Machine-learning estimates, not calculations

orthorhombic YGe(010)/orthorhombic KCuO2(010) | ML-r2SCAN+rVV10 (remark: this method failed a lab check: work of separation) | interfacial work of separation: 2.55 J m-2
bcc K(110)/half-Heusler NbFeSb(100) | ML-r2SCAN+rVV10 (remark: this method failed a lab check: work of separation) | interfacial work of separation: 0.93 J m-2
La(001) coating on MgB2(10−11) | ML-r2SCAN+rVV10 (remark: this method has passed no lab check, and failed one on pairs that react) | interfacial work of separation: 2.34 J m-2
L12 VIr3(100)/L10 MnPt(001) | ML-r2SCAN+rVV10 | interfacial work of separation: 5.26 J m-2
C2/m CuAl(11-2) on Cmcm NbB(010) | ML-r2SCAN+rVV10 | interfacial work of separation: 3.84 J m-2
hexagonal NbN(10-11)/hexagonal Nb2AlC(0001) | ML-r2SCAN+rVV10 | interfacial work of separation: 4.53 J m-2
R-3m Ti8C5(01-12) on Pm-3m KMgF3(100) | ML-r2SCAN+rVV10 (remark: this method failed a lab check: work of separation) | interfacial work of separation: 0.68 J m-2
I4/mmm MoSi2(001) on R-3m KPrO2(0001) | ML-r2SCAN+rVV10 (remark: this method failed a lab check: work of separation) | interfacial work of separation: 0.39 J m-2
Fm-3m Au(111) on Ama2 Sr2SnS4(100) | ML-r2SCAN+rVV10 (remark: this method failed a lab check: work of separation) | interfacial work of separation: 0.59 J m-2
P6/mmm MgB2(10-11) on Fm-3m Co2FeAl(110) | ML-r2SCAN+rVV10 | interfacial work of separation: 3.23 J m-2
hexagonal MoTe2(0001)/orthorhombic Mg2SiO4(100) | ML-r2SCAN+rVV10 | interfacial work of separation: 0.42 J m-2
Pa-3 PdAs2(111) on P63mc CdSe(10-10) | ML-r2SCAN+rVV10 (remark: this method failed a lab check: work of separation) | interfacial work of separation: 0.93 J m-2
F-43m SiGe(110) on Fm-3m Na2O(110) | ML-r2SCAN+rVV10 | interfacial work of separation: 2.01 J m-2
trigonal HfTe2(0001)/tetragonal Ta2Ni(211) | ML-r2SCAN+rVV10 | interfacial work of separation: 1.58 J m-2
cubic Co2MnGa(110)/tetragonal Y2BiO2(103) | ML-r2SCAN+rVV10 | interfacial work of separation: 1.82 J m-2
Cu3Au(111) on Ta2C(01−12) (anti-CdI2 structure) | ML-r2SCAN+rVV10 (remark: this method has passed no lab check, and failed one on pairs that react) | interfacial work of separation: 3.52 J m-2
hexagonal WC(11-20)/trigonal GeO2(10-11) | ML-r2SCAN+rVV10 (remark: this method failed a lab check: work of separation) | interfacial work of separation: 2.45 J m-2
hexagonal Pd2Si(0001)/cubic SrN2O6(111) | ML-r2SCAN+rVV10 (remark: this method failed a lab check: work of separation) | interfacial work of separation: 0.53 J m-2
orthorhombic ScAlO3(110)/tetragonal MnF2(101) | ML-r2SCAN+rVV10 | interfacial work of separation: 1.32 J m-2
CsCl-type YbPd(111)/orthorhombic YGe(010) | ML-r2SCAN+rVV10 | interfacial work of separation: 2.44 J m-2
P63/mmc Ti3AlC2(0001) on Pmc21 AlGaN2(010) [wurtzite (10-10)] | ML-r2SCAN+rVV10 (remark: this method failed a lab check: work of separation) | interfacial work of separation: 4.06 J m-2
hexagonal Pt2Si3(0001)/cubic AlP(111)A | ML-r2SCAN+rVV10 (remark: this method failed a lab check: work of separation) | interfacial work of separation: 2.09 J m-2
cubic ScS(100)/cubic InAs(110) | ML-r2SCAN+rVV10 (remark: this method failed a lab check: work of separation) | interfacial work of separation: 0.74 J m-2
monoclinic Pt5Se4(001)/cubic K2PdCl6(100) | ML-r2SCAN+rVV10 (remark: this method failed a lab check: work of separation) | interfacial work of separation: 0.33 J m-2
body-centered tetragonal In(001)/rhombohedral BiFeO3(11-20) | ML-r2SCAN+rVV10 (remark: this method failed a lab check: work of separation) | interfacial work of separation: 1.01 J m-2
orthorhombic TlAgTe(100)/rhombohedral RbSmO2(10-14) | ML-r2SCAN+rVV10 | interfacial work of separation: 0.57 J m-2
CrB-type TaB(010)/trigonal NiTe2(0001) | ML-r2SCAN+rVV10 | interfacial work of separation: 3.01 J m-2
Pnma NiSi(111) on Pm-3m RuAl(100) | ML-r2SCAN+rVV10 | interfacial work of separation: 6.11 J m-2
hexagonal Nb2AlC(0001)/orthorhombic Fe3Al2Si4(001) | ML-r2SCAN+rVV10 | interfacial work of separation: 4.57 J m-2
rhombohedral BaTiF6(11-20)/cubic Mg2Sn(111) | ML-r2SCAN+rVV10 | interfacial work of separation: 0.64 J m-2
cubic HfN(100)/tetragonal MnAl(001) | ML-r2SCAN+rVV10 | interfacial work of separation: 2.81 J m-2
cubic TiN(100)/tetragonal Ba3TiS5(001) | ML-r2SCAN+rVV10 (remark: this method failed a lab check: work of separation) | interfacial work of separation: 0.72 J m-2